Machine-learning estimates, not calculations

With surrogate DFT-HSE06, we obtain for Si on Sn's site next to Zr on Sn's site in rutile SnO2 (P42/mnm) (remark: shallow levels aren't counted) a transition level above valence band (+2/+1) of 0.03 eV.

Calculations on C on O's site next to F on O's site in rutile TiO2 (P42/mnm) with ML-estimated DFT-HSE06 yield a binding energy (positive if they attract) (C_O(+4) + F_O(+1) → C_O–F_O(+5)) of 0.08 eV.